Estimates, from a fitted model

Each compound, then its ML-estimated highest zone-center phonon frequency [cm⁻¹]
NbTl3Se4 | 284
Ir4Sb12Y (Im-3) | 217
NbAgCO | 919
LuN2 | 1103
Rb0.0165K0.0935H0.15MnO2.05 | 1024
Zn2WBr2O3 | 829
AgC4S6 | 1408
CuC2Br4N4 | 2073
Rb4Se14V3 | 362
SnW0.9S0.1O4 | 945
Sb4B2O9 | 1175
Sr5Ta2.04Nb1.96O15 | 899
FeSb3O9 | 825
CFN | 2383
Sn0.99Er0.01O2 | 786
MoMnIO7 | 994
Nd5Mo3N9 | 696
Ta4Pt3Ge16 | 259
Sn0.96Pt0.04Cl2 | 266
BiSb0.95As0.05TeSe2 (R-3m) | 184
LiMgO2 | 649
NaGeI3 | 191
Li4MgSn2IF13 | 662
AgSe2Br | 225
Ca2ZnMo3S2O18 | 1193
fergusonite-type EuTaO4 | 797
Rb2NaNdC3F9 | 1239
SmBa4O8 | 733
NaS2F | 568
Na6Ca3Pb7O19 | 566
PrB5O9 | 1485
YRhO3 | 641